A machine-learned model estimated all of the following values to approximate the stated functional; they are not calculations or measurements. Some random noise has been added.

For a system consisting of the complex formed when interstitial B joins a single Be3V defect in Si, the ML-HSE06 neutral-interstitial binding energy is 3.17 eV.
Result for the vacancy-dopant cluster Al3V in germanium after capturing an extra O atom between lattice sites, ML-HSE06 level, interstitial binding energy (relative to the existing neutral cluster and a distant neutral interstitial, positive if bound): 4.5 eV.
According to ML-r2SCAN, the dopant segregation energy (positive if the dopant prefers the semiconductor interior to every interface site) for one vanadium atom in an interstitial position at the interface that Si(111) forms with HfH2 (remark: an idealized interface) equals about -2.48 eV.
Evaluating the total binding energy (neutral cluster relative to all its separate neutral parts, positive if bound) for a cluster of one Ga and three Sb substituted next to a vacancy in silicon with ML-HSE06 gives 5.88 eV.
The work of adhesion (energy per area to part the interface into relaxed surfaces, leaving the impurity where the energy is lower) that ML-r2SCAN assigns to the TiN(001)/TiSi(210) (FeB structure) stack with S at 1/3 monolayer coverage between the layers (remark: not checked against measurements) is about 0.8 J/m².
